compound, symmetry, method, electronic contribution to the polarizability [Å³ per formula unit]
Zn₂CoTa₂O₈, "C2/c, no. 15", ML-r²SCAN+U and HSE06, 17.9
Sr₈LiSm₂Nb₄CuO₂₄, "P2₁/c, no. 14", ML-r²SCAN and HSE06, 56.7
SrYAgS₃, "Cmcm, no. 63", ML-hybrid DFT (HSE06), 19.9
K9CaCo3HgSe2O6, C2/m, ML-hybrid DFT (HSE06), 44.5
Sr3MgGe2O8, P-3m1, ML-hybrid DFT (HSE06), 18.9
Nd₂Pd₂O₅, "P4₂/m, no. 84", ML-hybrid DFT (HSE06), 17.8
Ca₂VS₄, "I4/mmm, no. 139", ML-PBEsol+U, 26.8
RbTl2BSe3, P21/m, ML-r²SCAN and r²SCAN+rVV10, 31.1